amorphous Sn71Al18Si11 oxide by ML-r2SCAN+rVV10 (remark: a learned potential made the glass) -> formation energy -2.08 eV/atom
ordered Zr0.75Ti0.25Al2N3(110) slab (Fm-3m) by ML-DFT-r2SCAN -> E_surf 1.88 J m⁻²
NiMoO4 (I41md) by ML-r2SCAN+U -> average electron effective mass 2.46 m₀
FeCo4P3 (R-3m) by ML-DFT-PBEsol -> ρ(300 K) 35.5 μΩ·cm